Provenance: each value below was estimated by a machine-learned model emulating the named method, and none was calculated or measured. Some random noise has been added.

Method: surrogate r2SCAN; property: solute segregation energy (energy with the dopant at its preferred interface site less that with it in the semiconductor); structure: C on a host lattice site at the buried interface of amorphous Ga2O3-covered Si(001) (remark: an idealized interface; a learned potential made the glass); value: -1.6 eV.
The surrogate r2SCAN data give the bulk-to-interface segregation energy for Hf at an interstitial site in the interfacial region of PtGe2/Ge(001) (remark: an idealized interface) as -3.5 eV.
Evaluating the interstitial binding energy (relative to the existing neutral cluster and a distant neutral interstitial, positive if bound) for the vacancy-dopant cluster Sb2V in Si with a single Ag interstitial attached with surrogate HSE06 gives 3.49 eV.
Surrogate r2SCAN | TiAl(101) on Hf-ended orthorhombic perovskite-type SrHfO3(101) with 2/3 ML of Cr between them (remark: not checked against measurements) | relaxed work of separation | 1.4 J/m2
The surrogate HSE06 binding energy (separated minus paired, all defects neutral) for an empty O lattice site as a nearest neighbour of a single Bi atom replacing Sr in tetragonal SrTiO3 is 0.2 eV.
In the surrogate HSE06 description of one Mn atom in an interstitial position directly beside interstitial Ag in SiGe, ordered as zinc blende (the real alloy is random), the neutral-pair binding energy is 0.7 eV.
Surrogate r2SCAN predicts the segregation energy (minimum dopant energy over interface sites minus its energy within the semiconductor) for the ZrSi2/Ge(111) interface with a single S interstitial (remark: an idealized interface) to be -1.9 eV.
If surrogate r2SCAN is used for a layer of TiN(001) on a substrate of LiTaO3(11-20) (lithium niobate structure) with Mn at a dose of 1.4e15 cm^-2 sandwiched between them (remark: not checked against measurements), the resulting relaxed separation work is 1.83 J/m2.
When an interface between amorphous Al0.9Mg0.1O1.45 and SiGe(001) containing one N atom in place of a host Si atom (remark: an idealized interface; a learned potential made the glass) is treated with surrogate r2SCAN, the segregation energy is -1.74 eV.
For the relaxed work of separation (cost per unit area of detaching the film, with the impurity on the more favourable face) of the Ba(110)-on-Ni2Si(210) (Co2Si structure) interface carrying O at a dose of 1.0e15 cm^-2 (remark: this method has passed no lab check, and failed one on pairs that react), surrogate r2SCAN+rVV10 yields 0.9 J/m².
The surrogate r2SCAN interface segregation energy (lowest-energy interface site minus semiconductor bulk site) for interstitial Na sitting between the Ta film and the Si(110) surface (remark: an idealized interface) is about -1.4 eV.
System: the Sb(0001)/Mo-ended cubic perovskite-type SrMoO3(001) stack with B at a coverage of 0.57 ML between the layers (remark: this method has passed no lab check, and failed one on pairs that react); functional: surrogate r2SCAN+rVV10; interfacial work of separation (both surfaces relaxed, impurity retained by the one that binds it more strongly): 1.1 J/m2.
Evaluating the incremental interstitial binding energy for interstitial Cr held at the C3V cluster in Si (remark: all defects neutral) with surrogate HSE06 gives 3.1 eV.
With the surrogate HSE06 functional, the neutral-state binding energy for Bi at a site normally held by Ga immediately neighbouring Sb on the O sublattice in InGaZnO4 works out to about 1.8 eV.
We consider the Ca/Si(001) interface with the Al interstitial (remark: an idealized interface), for which the surrogate r2SCAN segregation energy is -3.0 eV.
The surrogate r2SCAN functional places the dopant segregation energy for K on Si(111) with the Fe interstitial at the interface (remark: an idealized interface) at about -0.6 eV.
The value we adopt for the surrogate r2SCAN relaxed interfacial work of separation of an overlayer of Al(001) on LiF(001) (rock salt structure) with 12.7 atoms/nm² of C at the buried interface (remark: not checked against measurements) is about 0.2 J/m².
Within the surrogate r2SCAN approximation, the best-site segregation energy (interface minus semiconductor interior) for an interface between Yb and Si(001) containing an extra Zr atom between lattice sites (remark: an idealized interface) takes the value about -0.7 eV.
